Values estimated by a neural network for real and hypothetical materials (not calculations)

When Zr2ZnCr3Rh3W2Au (space group C2/m) is calculated with ML-r2SCAN, the bare plasma frequency ω_pl is 2.3 eV. When Ca2Rh4CuSb3 (space group P-4m2) is calculated with ML-r2SCAN, the bare plasma frequency ω_pl is 3.4 eV. When Sc5Ru4Zn (space group P4/mmm) is calculated with ML-r2SCAN, the bare plasma frequency ω_pl is 5.6 eV. When Sc5SiTe5 (space group C2/m) is calculated with ML-r2SCAN+rVV10, the bare plasma frequency ω_pl is 2.5 eV. When Cs3NaPb2F9 (space group P-3m1) is calculated with ML-r2SCAN, the bare plasma frequency ω_pl is 0.8 eV. When Y2Au3RhAl2 (space group P3m1) is calculated with ML-r2SCAN, the bare plasma frequency ω_pl is 4.5 eV. We ran ML-r2SCAN on Ca14ZnAl (space group Pmma) and found that its bare plasma frequency ω_pl is 2.1 eV. When RhTiNb4 (space group P-1) is calculated with ML-r2SCAN, the bare plasma frequency ω_pl is 4.2 eV. When LaPdZn5 (space group P4/mmm) is calculated with ML-r2SCAN, the unscreened plasma frequency ω_p from the r²SCAN functional is 5.0 eV. We ran ML-r2SCAN on Nb3CoRh2 (space group Cmmm) and found that its bare plasma frequency ω_pl is 4.9 eV. We ran ML-r2SCAN on Ba2MgZn2 (space group C2/m) and found that its bare plasma frequency ω_pl is 2.5 eV. We ran ML-r2SCAN on La18AlZn3Pd2 (space group P6mm) and found that its bare plasma frequency ω_pl is 1.5 eV. When CePtIn (space group P-62m) is calculated with ML-r2SCAN, the bare plasma frequency ω_pl is 2.3 eV. We ran ML-r2SCAN on Cr3Sn3Bi9Pb2 (space group P63mc) and found that its bare plasma frequency ω_pl is 2.1 eV. When La4HgPd6Au6 (space group P-6m2) is calculated with ML-r2SCAN, the bare plasma frequency ω_pl is 3.2 eV. When La2Rh2SiN (space group Immm) is calculated with ML-r2SCAN, the bare plasma frequency ω_pl is 3.4 eV.